Estimates, from a fitted model

Columns: ML-estimated bandgap [eV]; ML-estimated formation enthalpy [eV/atom]; ML-estimated Debye temperature [K]; ML-estimated volume per atom [Å³ per atom]; ML-estimated bulk modulus [GPa]
K₆Ta₂.₉₆Nb₁.₀₄S₂₂ is 1.9, -0.99, 199, 25.3, 19.0
Br₈Ge₃Mn₂ is 3.2, -0.83, 145, 29.4, 17.1
Ge₂Ho₂O₁₁SmTa is 4.5, -3.13, 424, 12.71, 152
GeLi₂O₆Se is 4.9, -1.67, 524, 10.36, 82
Ca₄Sb₄Si is 0.8, -0.91, 249, 29.7, 41.8
BaScNaS3 is 2.9, -2.13, 312, 23.4, 51
Pb₀.₆Sn₀.₄Se is 0.10, -0.47, 183, 28.1, 52
RbNi₀.₀₁Ge₀.₉₉ (P-43n, No. 218) is 1.2, -0.25, 154, 36.1, 15.1